Rough figures, taken from calculations and perturbed at random.

For Ga on Mg's site next to Sc on Mg's site in MgO (Fm-3m), the transition level ε(0/1−) measured down from the CBM expected from approximate HSE06 is about 0.39 eV.
Applied to Zn₂SnO₄ (001) [spinel (100)]/tetragonal GeO₂ (110), approximate r2SCAN+rVV10 with HSE06 band edges gives the valence band step from the substrate to the film as about 0.92 eV.
Our approximate r2SCAN estimate of the minimum computed energy of the pair at 3.22 Å relative to the pair at its shortest separation (total charge 0) for a complex of a F substitutional on O and a Mg substitutional on Al (F_O–Mg_Al) in alpha-aluminum(III) oxide is about 0.52 eV.
Within approximate HSE06, the Eb (energy cost of separating the pair) for (F_O-N_O)²⁻ formed from F_O¹⁻ + N_O¹⁻ for F on O's site next to N on O's site in alpha-quartz SiO2 (P3221) comes to about -0.15 eV.
Approximate r2SCAN puts the unrelaxed work of adhesion for largely disordered Ti3Tl on amorphous ZrO2 with 7 O/nm² between them (remark: a learned potential made the glass) at about 3.79 J m-2.
The approximate r2SCAN (VASP, relaxed) data give the E_seg (bulk → site) for substitutional Se on Si site 4 (4 Ti, 1 Ge and 2 Si neighbors) in plane 1 of the amorphous Ti₀.₅₀(Si,Ge)0.50/Si₀.₅Ge₀.₅ interface (sample 2) as -1.6 eV.
